Estimated by a model fitted to DFT

formula	symmetry	system	functional	result
cubic BAs	F4̄3m, No. 216	Mg_B-Kᵢ complex	ML-HSE	Eb ((Mg_B–Kᵢ)⁰ formed from Mg_B⁻ + Kᵢ⁺, isolated defects minus complex) 0.79 eV
monoclinic HfO₂	-	La_Hf-Coᵢ complex	ML-HSE	Eb ((La_Hf–Coᵢ)⁰ formed from La_Hf⁻ + Coᵢ⁺, isolated defects minus complex) 0.51 eV
GaN	-	Hf_Ga-Li_Ga complex	ML-estimated HSE	Eb (Fermi energy at mid-gap, isolated defects minus complex) 1.19 eV
zircon-type ZrSiO₄	-	B_Zr-Nb_Zr complex	ML-HSE	Eb ((B_Zr–Nb_Zr)⁻ formed from B_Zr⁻ + Nb_Zr⁰, isolated defects minus complex) 0.23 eV